Surrogate-model predictions

{"compound": "monoclinic HfO2", "system": "nearest-neighbor pair of a Na atom at an interstitial site and the Hf vacancy", "method": "ML-HSE06", "Fermi-level-dependent binding energy at the conduction band's bottom [eV]": 3.1}
{"compound": "α-Al2O3", "space_group": "R-3c", "system": "Si_Al substitutional defect adjacent to Mn at an interstitial site", "method": "ML-estimated HSE06", "energy lowering upon pairing, Si_Al(+1) + Mn_i(+3) → Si_Al–Mn_i(+4) [eV]": -0.99}
{"compound": "wurtzite GaN", "space_group": "P63mc", "system": "Cl_N-S_N pair", "method": "ML-predicted HSE06", "complex binding energy, Cl_N(0) + S_N(+1) → Cl_N–S_N(+1) [eV]": 0}
{"compound": "monoclinic ZrO2", "system": "nearest-neighbour configuration of the Be-on-Zr substitution and substitutional P on the Zr site", "method": "estimated HSE06", "binding energy with the Fermi level at mid-gap [eV]": 1.08}